A fitted model's guesses for real and hypothetical materials (not calculations).

formula & symmetry & system & theory & tensile surface stress τ averaged over in-plane directions [N/m] \\
\hline
cubic C$_{6}$Fe$_{3}$Ga$_{2}$Sc$_{9}$Ta$_{4}$ & #221 & (111) facet & ML-r2SCAN & 0.95 \\
orthorhombic Al$_{2}$Pt$_{3}$Y$_{3}$ & #63 & (100) facet & ML-r2SCAN & 1.35 \\
monoclinic NiO$_{8}$V$_{3}$ & #14 & (10$\bar{1}$) facet & ML-r2SCAN & 1.16 \\
tetragonal Au$_{2}$GdSi$_{2}$ & #139 & (001) facet & ML-r2SCAN & 0.58 \\
trigonal Al$_{2}$Ge$_{2}$Sr & #164 & (10$\bar{1}$0) facet & ML-r2SCAN & 0.05 \\
orthorhombic Ag$_{2}$Se$_{4}$SnTi & #31 & (110) facet & ML-r2SCAN+rVV10 & 0.13 \\
orthorhombic MnNi & #62 & (100) facet & ML-r2SCAN & 0.99 \\
hexagonal FeHfSi$_{3}$ & #194 & (10$\bar{1}$0) facet & ML-r2SCAN & 2.39 \\
cubic Pt$_{2}$SbZr & #225 & (100) facet & ML-r2SCAN & 1.73 \\
monoclinic O$_{4}$SeY$_{4}$ & #12 & (31$\bar{2}$) facet & ML-r2SCAN+rVV10 & 1.54 \\
trigonal GeO$_{6}$SrTe & #149 & (11$\bar{2}$0) facet & ML-r2SCAN & 0.87 \\
monoclinic Cl$_{2}$CrO$_{2}$ & #14 & (10$\bar{1}$) facet & ML-r2SCAN+rVV10 & 0.01 \\
tetragonal CaDy$_{2}$Ge$_{2}$ & #127 & (301) facet & ML-r2SCAN & 0.71 \\
monoclinic AsPSnZn & #9 & (010) facet & ML-r2SCAN+rVV10 & 0.57 \\
trigonal BaF$_{6}$IrLi & #163 & (0001) facet & ML-r2SCAN & -0.31 \\
Ga2SiSe & I-42d & (310) surface & ML-r2SCAN & 0.65 \\
tetragonal Au$_{4}$Ga$_{2}$PdY & #123 & (001) facet & ML-r2SCAN & 0.64 \\
orthorhombic B$_{6}$Fe$_{5}$ & #65 & (010) facet & ML-r2SCAN & 2.50 \\
tetragonal Ga$_{5}$Mg$_{4}$Sn & #123 & (105) facet & ML-r2SCAN & 1.19 \\
orthorhombic Bi$_{2}$Sc & #64 & (110) facet & ML-r2SCAN+rVV10 & 0.86 \\
Rh2Ir2Pt & P-3m1 & (10-11) surface & ML-r2SCAN & 3.58 \\
BaSc₂NiO₅ (barium scandium nickel oxide) & Immm & (011) surface & ML-r2SCAN+U & 1.02 \\
Mg2WO5 & Pnma & (100) surface & ML-r2SCAN & -0.56 \\
tetragonal InN$_{7}$Y$_{7}$ & #139 & (001) facet & ML-r2SCAN & 2.02 \\
monoclinic Ga$_{2}$Na$_{2}$O$_{17}$Zn$_{13}$ & #14 & (110) facet & ML-r2SCAN & -0.11 \\
tetragonal MnN$_{2}$Sc & #123 & (110) facet & ML-r2SCAN & 3.43 \\
Hf3Ga7Ge5Sb3O34 & C2/c & (001) surface & ML-r2SCAN & 1.14 \\
trigonal As$_{2}$CaCd$_{2}$ & #164 & (10$\bar{1}$0) facet & ML-r2SCAN+rVV10 & -0.02 \\
monoclinic CrHfTe$_{4}$ & #10 & (11$\bar{3}$) facet & ML-r2SCAN+rVV10 & 0.30 \\
orthorhombic Cu$_{3}$Rh$_{5}$Ru$_{5}$Zn$_{3}$ & #55 & (100) facet & ML-r2SCAN & 2.08 \\
ZrNi2Si2 & I4/mmm & (101) surface & ML-r2SCAN & 0.69 \\
monoclinic gadolinium titanate & #12 & (20$\bar{1}$) facet & ML-r2SCAN & 0.00 \\